amorphous Si75B16Nb9 oxide by ML-r2SCAN meta-GGA (remark: a learned potential made the glass) -> static dielectric constant 4.22
29Y2O3-43.9SrO-27.1TiO2 glass (mol%) by ML-r2SCAN meta-GGA (remark: a learned potential made the glass) -> static dielectric constant 16.7
63.9Ta2O5-21.3TiO2-14.8GeO2 glass (mol%) by ML-r2SCAN meta-GGA (remark: a learned potential made the glass) -> static dielectric constant 18.4
Al0.53Lu0.47O1.11N0.26 glass by ML-r2SCAN meta-GGA (remark: a learned potential made the glass) -> static dielectric constant 12.6
71HfO2-19ZrO2-10TiO2 glass (mol%) by ML-r2SCAN meta-GGA (remark: a learned potential made the glass) -> static dielectric constant 20.8
37.9Y2O3-48.5ZrO2-13.6Ta2O5 glass (mol%) by ML-r2SCAN meta-GGA (remark: a learned potential made the glass) -> static dielectric constant 21.1
Al32N43H25 glass (density 2.331 g/cm³) by ML-r2SCAN meta-GGA (remark: a learned potential made the glass) -> static dielectric constant 7.17
Fe32N35H19Zr14 glass (density 2.401 g/cm³) by ML-r2SCAN meta-GGA (remark: a learned potential made the glass) -> static dielectric constant 15.9
Si85Fe15 glass (density 2.671 g/cm³) by ML-r2SCAN meta-GGA (remark: a learned potential made the glass) -> static dielectric constant 20.3
Si41Ge7Se52 glass by ML-r2SCAN meta-GGA (remark: a learned potential made the glass) -> static dielectric constant 8.5
Si0.56Hf0.44O0.8N0.8 glass by ML-r2SCAN meta-GGA (remark: a learned potential made the glass) -> static dielectric constant 13.0
amorphous Ti59Al41 oxide by ML-r2SCAN meta-GGA (remark: a learned potential made the glass) -> static dielectric constant 19.6
71SiO2-17.4B2O3-11.6Al2O3 glass (mol%) by ML-r2SCAN meta-GGA (remark: a learned potential made the glass) -> static dielectric constant 4.10
Ge42As9Te36Sb13 glass by ML-r2SCAN meta-GGA (remark: a learned potential made the glass) -> static dielectric constant 32.3
Ga60H40 glass (density 1.760 g/cm³) by ML-r2SCAN meta-GGA (remark: a learned potential made the glass) -> static dielectric constant 13.9
29.9Y2O3-50.7SiO2-19.4La2O3 glass (mol%) by ML-r2SCAN meta-GGA (remark: a learned potential made the glass) -> static dielectric constant 15.2